ML estimates (not first-principles results).

## cubic intermetallic SnCd(110) surface in #221
ML-RPBE results
adsorption energy of OH by RPBE: 0.26 eV

## monoclinic intermetallic Hf$_{10}$Zr$_{2}$Sc$_{3}$(310) surface in #12
ML-RPBE results
adsorption energy of H by RPBE: -0.98 eV

## cubic intermetallic VAlGa$_{2}$(211) surface in #216
ML-r2SCAN results
adsorption energy of O by r2SCAN: -1.53 eV

## orthorhombic SrDy$_{8}$In$_{3}$TeSe$_{3}$(001) surface in #71
ML-RPBE results
adsorption energy of COOH by RPBE: -1.53 eV